Machine-learning estimates, not calculations

## θ-Al2O3, Sr on the Al site next to a Cr_i interstitial
ML-estimated HSE06 results
remark: shallow levels aren't counted
thermodynamic 0/-1 level above the valence band: 5.37 eV

## cubic diamond (C), N substituting for C in the first coordination shell of the Cr-on-C substitution
ML-HSE06 results
remark: shallow levels aren't counted
transition level above valence band (+1/0): 3.14 eV